Approximate values from a learned model for possibly hypothetical materials (not calculations).

(001)-oriented spinel CoMn2O4 surface
functional: ML-r2SCAN meta-GGA
Cl adsorption energy (r2SCAN): -0.6 eV

(001)-oriented CoPt12Sn3 surface [P4/mmm]
functional: ML-BEEF-vdW, on RPBE's structures
ΔE_ads of H* (DFT, BEEF-vdW): -0.4 eV

Na3Y3HfS8 [R-3m], (0001) surface
functional: ML-RPBE
energy of hydrogen adsorption with the revised Perdew–Burke–Ernzerhof (RPBE) functional: 1.5 eV

(100)-oriented Pt4Ge3Te5 surface [Pca21]
functional: ML-RPBE
energy of hydrogen adsorption with the revised Perdew–Burke–Ernzerhof (RPBE) functional: -0.1 eV